Machine-learning estimates, not calculations

| Crystal | Symmetry | System | Functional | Result |
|---|---|---|---|---|
| α-Al2O3 | R-3c | Ca on Al's site next to P on Al's site | ML-hybrid DFT (HSE06) | binding energy (positive if they attract) (Ca_Al(-1) + P_Al(-4) → Ca_Al–P_Al(-5)) -0.85 eV |
| beta-Ga2O3 | - | vacancy–arsenic defect pair (VGa–AsO) | estimated hybrid DFT (HSE06) | binding energy (positive if they attract) (As_O(+3) + v_Ga(+1) → As_O–v_Ga(+4)) 7.99 eV |
| 2H-MoS2 | P63/mmc | vacancy–silicon defect pair (VS–SiMo) | ML-predicted hybrid DFT (HSE06) | binding energy (positive if they attract) (Fermi level at the conduction band's bottom) -0.18 eV |
| β-Si3N4 | P63/m | Sb on Si's site next to interstitial N | estimated hybrid DFT (HSE06) | binding energy (positive if they attract) (Sb_Si(+1) + N_i(+1) → Sb_Si–N_i(+2)) -0.98 eV |